Output of a DFT surrogate for known or invented materials.

| crystal | space group | system | method | remark | result |
|---|---|---|---|---|---|
| tetragonal TlInSe$_{2}$(100) with a full-Heusler Co$_{2}$FeAl(110) overlayer, lattice match 4 | - | - | ML-r2SCAN+rVV10 with HSE06 band edges | this method failed a lab check | electron barrier 0.05 eV |
| melt-quenched amorphous In$_{17}$Si$_{12}$Te$_{43}$Se$_{28}$ (at.%) | - | - | ML-r2SCAN+rVV10 | a learned potential made the glass | formation energy -0.24 eV/atom |
| copper aluminum telluride Cu$_{5}$AlTe$_{4}$ | #111 | Al_Te + Te_Al antisite pair, charge: 0 | ML-DFT-r2SCAN | - | energy to exchange two nearby atoms 2.68 eV |
| Ga5As3Se3 | Pmm2 | - | ML-r2SCAN+rVV10 | - | mean lattice thermal conductivity with one isotope of each element at 300 K by the Boltzmann equation in r2SCAN 10.2 W/(m K) |
| SrIr2O4·H2O | P-1 | - | ML-DFT-r2SCAN | - | estimated band gap 0.92 eV |
| amorphous Ta57Nb35Ba8 oxide | - | - | ML-r2SCAN with HSE06's shift | a learned potential made the glass; this method failed a lab check | estimated Tauc gap 4.38 eV |
| melt-quenched amorphous (SiO$_{2}$)$_{0.51}$(WO$_{3}$)$_{0.3}$(ZrO$_{2}$)$_{0.19}$ | - | - | ML-r2SCAN+rVV10 | a learned potential made the glass | formation energy -2.77 eV/atom |
| intermetallic Ca$_{2}$Ga$_{3}$Mn | #85 | - | ML-DFT-r2SCAN | - | estimated band gap 0.00 eV |